Estimates from a network trained on simulations (not simulated directly):

ML-r2SCAN with HSE06's shift run on S-Si-Ge glass (32 at.% Si and 8 at.% Ge, balance S) (remark: a learned potential made the glass; this method failed a lab check) finished: estimated E_Tauc = 2.8 eV
ML-r2SCAN with HSE06's shift run on tin aluminum zinc oxide glass (Sn₀.₇₇Al₀.₁₄Zn₀.₀₉O₁.₈₄) (remark: a learned potential made the glass; this method failed a lab check) finished: estimated E_Tauc = 2.4 eV
ML-r2SCAN with HSE06's shift run on tantalum yttrium oxide glass (Ta₀.₉₇Y₀.₀₃O₂.₄₇) (remark: a learned potential made the glass; this method failed a lab check) finished: estimated E_Tauc = 4.7 eV
ML-r2SCAN with HSE06's shift run on SiBCaON glass (22.1 at.% Si, 12.5 at.% B, 5.6 at.% Ca, 42.5 at.% O and 17.3 at.% N) (remark: a learned potential made the glass; this method failed a lab check) finished: estimated E_Tauc = 5.5 eV
ML-r2SCAN with HSE06's shift run on hafnium aluminum oxide glass (Hf₀.₈₂Al₀.₁₈O₁.₉₁) (remark: a learned potential made the glass; this method failed a lab check) finished: estimated E_Tauc = 5.6 eV
ML-r2SCAN with HSE06's shift run on amorphous Ge11Se33Te56 (remark: a learned potential made the glass; this method failed a lab check) finished: estimated E_Tauc = 0.8 eV
ML-r2SCAN with HSE06's shift run on Ge-Ta-Sn-S glass (31 at.% Ta, 17 at.% Sn and 15 at.% S, balance Ge) (remark: a learned potential made the glass; this method failed a lab check) finished: estimated E_Tauc = 1.5 eV
ML-r2SCAN with HSE06's shift run on silicon yttrium hafnium titanium oxide glass (Y/(Si+Y+Hf+Ti) = 0.28, Hf/(Si+Y+Hf+Ti) = 0.21, Ti/(Si+Y+Hf+Ti) = 0.16) (remark: a learned potential made the glass; this method failed a lab check) finished: estimated E_Tauc = 4.5 eV